Surrogate-model predictions

Crystal & Space group & System & Theory & Result \\
\hline
wurtzite ZnO & - & Ti_Zn–V_Zn complex in charge state 0 & ML-estimated r2SCAN & activation energy for migration 1.4 eV \\
diamond & - & Be at a C site paired with interstitial Ni & estimated HSE06 & reaction energy gain for Be_C(-2) + Ni_i(0) → Be_C–Ni_i(-2) 0.92 eV \\
bulk 2H-MoS2 & - & nearest-neighbour pair of O substituting for S and Ga on the Mo sublattice & ML-estimated HSE06 & fixed-charge binding energy for Ga_Mo(0) + O_S(0) → Ga_Mo–O_S(0) 0.31 eV \\
Sc2O3 & Ia-3 & B on interstitial sites [-1], bixbyite & ML-r2SCAN & rate-limiting migration barrier 2 eV \\